Values estimated by a neural network for possibly hypothetical materials (not simulated directly).

ML-DFT-r2SCAN run on ZrFeRh₄Zn₂ (P4/mmm) finished: ħω_p = 3.14 eV
ML-HSE06+D3 run on AlSeBr (P3m1) finished: predicted E_g = 3.70 eV
ML-r2SCAN+rVV10 with HSE06 band edges run on tetragonal CuMnAs (001)/cubic NaI (100) (remark: this method failed a lab check) finished: Schottky barrier height for electrons = 1.57 eV
ML-DFT-r2SCAN run on Tb₂In₃Te₅AsO₂ (Fdd2) finished: compression modulus = 39.7 GPa
ML-DFT-r2SCAN run on Mg2Ti3WN6 (R3m) finished: ΔH_f = -1.44 eV per atom
ML-r2SCAN+rVV10 run on cubic ZnSe (110)/cubic MgAl₂O₄ (100) junction (remark: this method failed a lab check) finished: work of separation = 1.36 J m-2
ML-DFT-HSE06 run on PbSi₂Se₄ (Pnma) finished: predicted E_g = 1.75 eV
ML-r2SCAN+rVV10 run on cubic ZrO₂ (110)/hexagonal CdSe (101̄0) junction (remark: this method failed a lab check) finished: work of separation = 0.69 J m-2
ML-r2SCAN+rVV10 with HSE06 band edges run on film of Co (0001) on scheelite-type CaWO₄ (001) finished: Schottky barrier height for electrons = 1.36 eV
ML-r2SCAN+rVV10 run on film of Cu (001) on scheelite-type CaMoO₄ (112) (remark: this method failed a lab check) finished: work of separation = 0.79 J m-2
an ML model of an optimally tuned hybrid with spin-orbit coupling run on K₂LiP₃O₉ (P3̄) finished: predicted E_g = 9.88 eV
ML-DFT-r2SCAN run on crystalline HfV gate electrode on a-Al₂O₃ (remark: a learned potential made the glass) finished: work of separation W_sep without relaxation = 3.96 J m-2